Estimates from a network trained on simulations for real and hypothetical materials (not simulated directly).

Task: estimate the ML-r2SCAN+rVV10 result for monoclinic BaRbSbSe4 (P21/m).
Answer: heat of formation -1.19 eV per atom